Surrogate-model predictions for real and hypothetical materials (not simulated directly)

[ML-DFT (r2SCAN)] FeSi3 (Cmce), (010) surface: surface energy = 1.6 J/m2
[ML-DFT (r2SCAN)] rhombohedral Nb6Co7(10-11) (#166): surface energy = 2.7 J/m2
[ML-DFT (r2SCAN)] Pd3OTe4 (P-3m1), (10-14) surface: surface energy = 0.3 J/m2
[ML-DFT (r2SCAN)] hexagonal Zr2CuN(10-10) (#194): surface energy = 1.5 J/m2
[ML-DFT (r2SCAN)] monoclinic Co3RhIrPt(111) (#10): surface energy = 2.2 J/m2
[ML-r2SCAN+rVV10] rhombohedral Ra2PBr(10-11) (#166): surface energy = 0.5 J/m2
[ML-DFT (r2SCAN)] orthorhombic CaFeB2(101) (#62): surface energy = 1.3 J/m2
[ML-r2SCAN+rVV10] monoclinic Cs6Au5I(100) (#12): surface energy = 0.2 J/m2